Crystal	Space group	Case	Method	Remark	Result
orthorhombic Ge₂MnO₆Sr	Cmcm, orthorhombic	-	ML-r²SCAN+U	without LO-TO splitting	highest optical phonon frequency at Γ 865 cm-1
Ir2TiGe	I4/mmm	-	ML-r²SCAN	-	heat of formation -0.7 eV/atom
cubic NiPbTe(211) surface	P2₁3, cubic	-	ML-r²SCAN	-	surface energy γ 0.5 J m-2
tetragonal ordered Mg₀.₅Zn₀.₅SnAs₂	I4̄, tetragonal	Sn-site Sb	ML-HSE	further charges may be stable	transition level ε(1+/0) measured from the VBM 1.0 eV
In₀.₃₁₂₅Ga₀.₆₈₇₅As₀.₇₅Sb₀.₂₅/In₀.₅Al₀.₅As₀.₇₅P₀.₂₅ heterojunction, strained to InP (001)	-	-	ML-HSE06 + spin-orbit coupling	this method failed a lab check	Ev(In₀.₃₁₂₅Ga₀.₆₈₇₅As₀.₇₅Sb₀.₂₅) - Ev(In₀.₅Al₀.₅As₀.₇₅P₀.₂₅) 0.6 eV
amorphous Sb47Se27Te26	-	-	ML-r²SCAN	a learned potential made the glass	DC dielectric constant 40
triclinic GeIn₂La₂Li₆Te₁₀(010) surface	P1̄, triclinic	-	ML-r²SCAN+rVV10	-	surface energy γ 0.4 J m-2
MnCoB	Fmmm	(111) surface	ML-r²SCAN	-	*CH₃ adsorption energy ΔE from r2SCAN 0.2 eV
molybdenum in nickel at 900 K	-	-	ML-r²SCAN	-	grain-boundary segregation free energy ΔG_seg -0.3 eV
tetragonal AuBe₂Sc₂	P4/mbm, tetragonal	-	ML-r²SCAN	-	heat of formation -0.4 eV/atom
glassy Si₀.₃₅Al₀.₃₃Sr₀.₂₂La₀.₁O₀.₈₄₉N₀.₄₇₇	-	-	ML-r²SCAN	a learned potential made the glass	formation energy -2.5 eV/atom
single-layer HfSe₂ contacted by TiS₂	-	-	ML-r²SCAN+rVV10 with HSE06 band edges	this method failed a lab check	n-SBH 1.0 eV
PbSnO₃/Sr₀.₅Pb₀.₅Hf₀.₇₅Sn₀.₂₅O₃ heterojunction, strained to LaAlO₃ (001)	-	-	an ML model of a dielectric-dependent hybrid + spin-orbit coupling	this method failed a lab check	Ev(PbSnO₃) - Ev(Sr₀.₅Pb₀.₅Hf₀.₇₅Sn₀.₂₅O₃) -0.2 eV
tetragonal Ga₄Sb₂SnTe	I4̄2m, tetragonal	O interstitial	an ML model of the study of a defect (r²SCAN+rVV10, against HSE06's band edges)	further charges may be stable	E_f(defect) at EF = (EV + EC)/2 for the most favorable chemical potentials 1.9 eV
glassy Ga₁₆Nb₇₅Se₉	-	-	ML-r²SCAN+rVV10	a learned potential made the glass	dens. 7.9 g cm⁻³
BiAlO3/LaGaO3 on LaScO3(001)	-	-	an ML model of a dielectric-dependent hybrid + spin-orbit coupling	this method failed a lab check	Ec(LaGaO₃) - Ec(BiAlO₃) 2.0 eV
orthorhombic GaGe₂Sb	Pmma, orthorhombic	-	ML-r²SCAN+rVV10	-	compression modulus 60 GPa
melt-quenched amorphous Zr₅₇Ca₄₃	-	-	ML-r²SCAN	a learned potential made the glass	dens. 3.6 g cm⁻³
hexagonal CaHf₂N₄Y	P6/mmm, hexagonal	-	ML-r²SCAN	-	rigidity modulus 150 GPa
rhombohedral CaLi₃N₃V(011̄2) surface	R3̄, rhombohedral	-	ML-r²SCAN+rVV10	-	surface energy γ 1.0 J m-2
NiS (022̄1) [R3m]/MgO (100) [Fm3̄m]	-	-	ML-r²SCAN+rVV10 with HSE06 band edges	this method failed a lab check	n-SBH 4.7 eV
glassy 69.2GeO₂–18.9Sc₂O₃–6.9K₂O–5ZnO (mol%)	-	-	ML-r²SCAN	a learned potential made the glass	DC dielectric constant 10
amorphous As76Ta24 oxynitride with 11% N	-	-	ML-r²SCAN	a learned potential made the glass	formation energy -2.0 eV/atom
zinc blende aluminum antimonide	-	Sb-site Te, under the most favorable growth conditions for the defect	ML-r²SCAN+rVV10 with HSE06 band edges	further charges may be stable	formation energy (EF = Eg/2) 0.5 eV